Machine-learning estimates, not calculations

Within ML-r2SCAN, vacancy-mediated Se_O (V_O partner) carrying total charge -2 in HfO2 (polar orthorhombic) is found to have an energy barrier for diffusion (excluding formation) of 3.36 eV.
Within ML-estimated HSE06, Si-site Cl with an adjacent Si vacancy carrying total charge -2 in 3C-SiC is found to have a long-range migration barrier of 4.6 eV.
Within surrogate r2SCAN, Ta migration by the interstitial mechanism in ZnTe [F-43m] (zinc-blende, charge +4) is found to have a hopping barrier for long-range diffusion of 1.55 eV.
Within ML-predicted r2SCAN, interstitial B atoms carrying total charge 0 in AlAs [F-43m] (zinc-blende) is found to have a migration enthalpy of 0.7 eV.
Mo on C moving with a neighbouring V_C carrying total charge +1 in C (diamond-cubic) was studied in ML-HSE06, where its diffusion barrier equals 9.3 eV.
Within surrogate HSE06, interstitial I atoms [+1] in GaP (zinc-blende) is found to have a migration barrier of 1.28 eV.
Migration of the vanadium interstitial in bulk 2H-WS2 (q = +3) was studied in surrogate DFT (r2SCAN), where its migration barrier equals 1.21 eV.
Within estimated r2SCAN, Ru_int^+1 in Y3Al5O12 [Ia-3d] (garnet) is found to have a kinetic barrier to long-range diffusion of 0.96 eV.
Pd atom at an interstitial site [+3] in ZrO2 (tetragonal) was studied in surrogate HSE06, where its activation energy for migration equals 2.27 eV.
Be in interstitial configuration, q = +2 in BN [F-43m] (zinc-blende) was studied in ML-estimated r2SCAN, where its migration barrier equals 1.69 eV.
Diffusing Ru interstitials, q = +2 in wurtzite ZnO was studied in surrogate r2SCAN, where its diffusion barrier equals 1.56 eV.
Within surrogate r2SCAN, diffusing Ta interstitials [+1] in Ga2O3 [C2/m] (β-phase) is found to have a migration barrier of 1.26 eV.
Within ML-r2SCAN, Sr_Si with a neighbouring V_Si with charge -2 in Si (diamond-cubic) is found to have a rate-limiting migration barrier of 2.49 eV.
Mobile interstitial Ru in the +2 charge state in GaSb [F-43m] (zinc-blende) was studied in ML-HSE06, where its migration barrier equals 0.98 eV.
Within ML-predicted HSE06, interstitial C atoms with charge 0 in β-Si3N4 is found to have a diffusion barrier of 1.27 eV.
Within ML-estimated r2SCAN, the +6 state of mobile interstitial Mo in LaAlO3 [R-3c] (rhombohedral) is found to have a migration barrier of 3.48 eV.